Surrogate-model predictions

| Compound | Space group | Case | Functional | Result |
|---|---|---|---|---|
| GaInO<sub>4</sub>Zn | No. 10 | Be-Li pair (Be<sub>Ga</sub>–Li<sub>i</sub>), an ordered alloy | ML-estimated hybrid DFT (HSE06) | binding energy of the complex for Be<sub>Ga</sub>[0] + Li<sub>i</sub>[+] -> (Be<sub>Ga</sub>–Li<sub>i</sub>)[+] (energy cost of separating the pair) 0.35 eV |
| beta-N<sub>4</sub>Si<sub>3</sub> | - | Sb-Ti pair (Sb<sub>Si</sub>–Ti<sub>Si</sub>) | ML-predicted hybrid DFT (HSE06) | binding energy of the complex for Fermi level in the middle of the gap (energy cost of separating the pair) 0.07 eV |
| C | No. 227 | Te-Zn pair (Te<sub>C</sub>–Zn<sub>C</sub>) | ML-hybrid DFT (HSE06) | binding energy of the complex for Te<sub>C</sub>[2+] + Zn<sub>C</sub>[2-] -> (Te<sub>C</sub>–Zn<sub>C</sub>)[0] (energy cost of separating the pair) 4.72 eV |
| cubic AsB | No. 216 | Be-Li pair (Be<sub>B</sub>–Li<sub>i</sub>) | estimated hybrid DFT (HSE06) | binding energy of the complex for Fermi level at the valence band maximum (energy cost of separating the pair) 0.71 eV |
| Si | - | Ni-Na pair (Ni<sub>Si</sub>–Na<sub>i</sub>) | estimated hybrid DFT (HSE06) | binding energy of the complex for Ni<sub>Si</sub>[-] + Na<sub>i</sub>[+] + e⁻ -> (Ni<sub>Si</sub>–Na<sub>i</sub>)[-] (energy cost of separating the pair) 0.76 eV |
| GaN | - | Al-Cr pair (Al<sub>Ga</sub>–Cr<sub>i</sub>) | ML-predicted hybrid DFT (HSE06) | binding energy of the complex for Al<sub>Ga</sub>[0] + Cr<sub>i</sub>[3+] -> (Al<sub>Ga</sub>–Cr<sub>i</sub>)[3+] (energy cost of separating the pair) -0.01 eV |
| AlN | - | Cl-Li pair (Cl<sub>N</sub>–Li<sub>i</sub>) | surrogate hybrid DFT (HSE06) | binding energy of the complex for Fermi level at the conduction band minimum (energy cost of separating the pair) 0.94 eV |
| bixbyite In2O3 | Ia-3 | Ag on In's site next to Te on O's site | ML-hybrid DFT (HSE06) | binding energy of the complex for Fermi level at the conduction band minimum (energy cost of separating the pair) 0.78 eV |
| anatase O<sub>2</sub>Ti | - | Ag-Nb pair (Ag<sub>Ti</sub>–Nb<sub>Ti</sub>) | estimated hybrid DFT (HSE06) | binding energy of the complex for Ag<sub>Ti</sub>[+] + Nb<sub>Ti</sub>[+] -> (Ag<sub>Ti</sub>–Nb<sub>Ti</sub>)[2+] (energy cost of separating the pair) 0.03 eV |
| baddeleyite (O<sub>2</sub>Zr) | - | Ge-Si pair (Ge<sub>Zr</sub>–Si<sub>Zr</sub>) | surrogate hybrid DFT (HSE06) | binding energy of the complex for Fermi level at the conduction band minimum (energy cost of separating the pair) -0.24 eV |
| tetragonal SrTiO3 | I4/mcm | Sn on Sr's site next to a vacancy of Sr | surrogate hybrid DFT (HSE06) | binding energy of the complex for Sn<sub>Sr</sub>[2+] + V<sub>Sr</sub>[2-] -> (Sn<sub>Sr</sub>–V<sub>Sr</sub>)[0] (energy cost of separating the pair) 0.26 eV |
| romarchite (OSn) | - | Ti-Cu pair (Ti<sub>Sn</sub>–Cu<sub>i</sub>) | ML-predicted hybrid DFT (HSE06) | binding energy of the complex for neutral pair from neutral constituents (energy cost of separating the pair) 0.15 eV |
| wurtzite ZnO | P63mc | Mn on Zn's site next to Sn on Zn's site | estimated hybrid DFT (HSE06) | binding energy of the complex for Mn<sub>Zn</sub>[+] + Sn<sub>Zn</sub>[2+] -> (Mn<sub>Zn</sub>–Sn<sub>Zn</sub>)[3+] (energy cost of separating the pair) -0.69 eV |
| C-type O<sub>3</sub>Y<sub>2</sub> | - | Na-O pair (Na<sub>i</sub>–O<sub>i</sub>) | ML-predicted hybrid DFT (HSE06) | binding energy of the complex for Fermi level in the middle of the gap (energy cost of separating the pair) 0.78 eV |
| θ-Al<sub>2</sub>O<sub>3</sub> | No. 12 | Mg-P pair (Mg<sub>Al</sub>–P<sub>O</sub>) | estimated hybrid DFT (HSE06) | binding energy of the complex for Mg<sub>Al</sub>[0] + P<sub>O</sub>[3+] -> (Mg<sub>Al</sub>–P<sub>O</sub>)[3+] (energy cost of separating the pair) 2.9 eV |
| MgO | - | As-Mg pair (As<sub>Mg</sub>–Mg<sub>i</sub>) | ML-hybrid DFT (HSE06) | binding energy of the complex for As<sub>Mg</sub>[+] + Mg<sub>i</sub>[2+] -> (As<sub>Mg</sub>–Mg<sub>i</sub>)[3+] (energy cost of separating the pair) -0.28 eV |
| GaP | - | Si-Cr pair (Si<sub>Ga</sub>–Cr<sub>i</sub>) | surrogate hybrid DFT (HSE06) | binding energy of the complex for Si<sub>Ga</sub>[+] + Cr<sub>i</sub>[-] -> (Si<sub>Ga</sub>–Cr<sub>i</sub>)[0] (energy cost of separating the pair) 0.62 eV |
| 2H-MoS<sub>2</sub> | - | Mg-Nb pair (Mg<sub>Mo</sub>–Nb<sub>Mo</sub>) | estimated hybrid DFT (HSE06) | binding energy of the complex for Mg<sub>Mo</sub>[3-] + Nb<sub>Mo</sub>[-] -> (Mg<sub>Mo</sub>–Nb<sub>Mo</sub>)[4-] (energy cost of separating the pair) -1.3 eV |
| 2H-WSe2 | P63/mmc | Mg on W's site next to Nb on W's site | surrogate hybrid DFT (HSE06) | binding energy of the complex for neutral pair from neutral constituents (energy cost of separating the pair) 0.48 eV |
| zinc-blende SiGe | F-43m | N on Ge's site next to Pd on Si's site, an ordered alloy | surrogate hybrid DFT (HSE06) | binding energy of the complex for N<sub>Ge</sub>[0] + Pd<sub>Si</sub>[-] -> (N<sub>Ge</sub>–Pd<sub>Si</sub>)[-] (energy cost of separating the pair) 1.3 eV |
| β-Ga<sub>2</sub>O<sub>3</sub> | - | Sb-vacancy pair (Sb<sub>Ga</sub>–V<sub>O</sub>) | estimated hybrid DFT (HSE06) | binding energy of the complex for neutral pair from neutral constituents (energy cost of separating the pair) 1.06 eV |
| N<sub>2</sub>OSi<sub>2</sub> | No. 36 | Sb-Cl pair (Sb<sub>Si</sub>–Cl<sub>i</sub>) | surrogate hybrid DFT (HSE06) | binding energy of the complex for Sb<sub>Si</sub>[+] + Cl<sub>i</sub>[+] -> (Sb<sub>Si</sub>–Cl<sub>i</sub>)[2+] (energy cost of separating the pair) -0.66 eV |
| AsGa | - | Te-Ti pair (Te<sub>As</sub>–Ti<sub>Ga</sub>) | surrogate hybrid DFT (HSE06) | binding energy of the complex for Te<sub>As</sub>[+] + Ti<sub>Ga</sub>[+] -> (Te<sub>As</sub>–Ti<sub>Ga</sub>)[2+] (energy cost of separating the pair) -0.31 eV |
| zinc-blende AlAs | F-43m | F on As's site next to Lu on Al's site | surrogate hybrid DFT (HSE06) | binding energy of the complex for neutral pair from neutral constituents (energy cost of separating the pair) 1.12 eV |